Machine-learning estimates, not calculations

formula  theory  work of separation W_sep [J m⁻²]
TiN(100)/Cd(10-11) interface  estimated r2SCAN+rVV10  0.98